Estimated by a model fitted to DFT

ML-hybrid DFT (HSE06) predicts that Se on C's site next to interstitial Cu in C [Fd-3m] has a pairing energy for Se_C^{•} + Cu_i^{×} -> (Se_C-Cu_i)^{•} (positive = bound) of 2.2 eV.

ML-hybrid DFT (HSE06) predicts that the Sc_Al-Zr_Al complex in AlN has a pairing energy for neutral pair from neutral constituents (positive = bound) of 0.35 eV.

ML-predicted hybrid DFT (HSE06) gives the K_i-N_i complex in GaN a pairing energy for K_i^{•} + N_i′ -> (K_i-N_i)^{×} (positive = bound) of 1.2 eV.

ML-predicted hybrid DFT (HSE06) gives the Be_i-Na_i complex in ZnO a pairing energy for neutral pair from neutral constituents (positive = bound) of -0.47 eV.

ML-hybrid DFT (HSE06) predicts that the Fe_Hf-Fe_Zr complex in HfZrO4 [Pc] (an ordered alloy) has a pairing energy for neutral pair from neutral constituents (positive = bound) of 0.27 eV.

surrogate hybrid DFT (HSE06) predicts that O on C's site next to Ti on C's site in 4H-SiC [P63mc] has a pairing energy for neutral pair from neutral constituents (positive = bound) of 1.31 eV.

estimated hybrid DFT (HSE06) predicts that the Li_Si-Be_i complex in beta-Si3N4 [P6_3/m] has a pairing energy for Li_Si′′′ + Be_i^{×} -> (Li_Si-Be_i)′′′ (positive = bound) of 1.09 eV.

estimated hybrid DFT (HSE06) gives Na on Al's site next to W on Al's site in rhombohedral LaAlO3 [R-3c] a pairing energy for Na_Al′′ + W_Al^{×} -> (Na_Al-W_Al)′′ (positive = bound) of 0.13 eV.

surrogate hybrid DFT (HSE06) predicts that the Y_Al-H_i complex in α-Al2O3 [R-3c] has a pairing energy for Y_Al^{×} + H_i^{•} -> (Y_Al-H_i)^{•} (positive = bound) of 0.31 eV.

ML-predicted hybrid DFT (HSE06) predicts that the C_i-Fe_i complex in Si has a pairing energy for neutral pair from neutral constituents (positive = bound) of 1.5 eV.

estimated hybrid DFT (HSE06) gives Lu on In's site next to a vacancy of In in bixbyite In2O3 [Ia-3] a pairing energy for neutral pair from neutral constituents (positive = bound) of 0.27 eV.

surrogate hybrid DFT (HSE06) predicts that the Sc_Zr-V_Zr complex in ZrSiO4 [I4_1/amd] has a pairing energy for neutral pair from neutral constituents (positive = bound) of 0.96 eV.

estimated hybrid DFT (HSE06) gives the B_Ge-Y_Ge complex in zincblende SiGe [F-43m] (an ordered alloy) a pairing energy for B_Ge′ + Y_Ge^{•} -> (B_Ge-Y_Ge)^{×} (positive = bound) of 0.65 eV.

ML-predicted hybrid DFT (HSE06) predicts that the Lu_Hf-N_i complex in ferroelectric orthorhombic HfO2 has a pairing energy for Lu_Hf′ + N_i^{•} -> (Lu_Hf-N_i)^{×} (positive = bound) of 0.41 eV.

ML-hybrid DFT (HSE06) predicts that the Te_P-Na_i complex in InP has a pairing energy for neutral pair from neutral constituents (positive = bound) of -0.33 eV.

ML-estimated hybrid DFT (HSE06) predicts that Mg on Ga's site next to interstitial Fe in zinc-blende GaAs [F-43m] has a pairing energy for neutral pair from neutral constituents (positive = bound) of 1.27 eV.

ML-hybrid DFT (HSE06) predicts that the C_i-O_i complex in ZnSe has a pairing energy for C_i^{•} + O_i^{×} -> (C_i-O_i)^{•} (positive = bound) of 0.87 eV.

ML-predicted hybrid DFT (HSE06) gives the Al_Zn-In_Zn complex in ZnTe a pairing energy for Al_Zn^{•} + In_Zn^{•} -> (Al_Zn-In_Zn)^{••} (positive = bound) of -0.22 eV.

estimated hybrid DFT (HSE06) gives the C_O-C_i complex in beta-Ga2O3 a pairing energy for C_O^{×} + C_i^{••} -> (C_O-C_i)^{••} (positive = bound) of 1.85 eV.

ML-hybrid DFT (HSE06) predicts that the K_Ga-Si_Ga complex in GaSb has a pairing energy for neutral pair from neutral constituents (positive = bound) of 1.04 eV.

ML-predicted hybrid DFT (HSE06) gives the Cl_F-F_i complex in CaF2 [Fm-3m] a pairing energy for Cl_F^{×} + F_i′ -> (Cl_F-F_i)′ (positive = bound) of 0.56 eV.

ML-predicted hybrid DFT (HSE06) gives the Mg_Sn-Sc_Sn complex in tetragonal SnO a pairing energy for Mg_Sn^{×} + Sc_Sn′ -> (Mg_Sn-Sc_Sn)′ (positive = bound) of 0.27 eV.

ML-hybrid DFT (HSE06) predicts that the Be_Hf-Ti_Si complex in zircon-type HfSiO4 has a pairing energy for Be_Hf^{×} + Ti_Si^{×} -> (Be_Hf-Ti_Si)^{×} (positive = bound) of 0.94 eV.

ML-estimated hybrid DFT (HSE06) gives the Te_O-V_O complex in sinoite (Si2N2O) a pairing energy for Te_O^{×} + V_O^{••} -> (Te_O-V_O)^{••} (positive = bound) of 0.89 eV.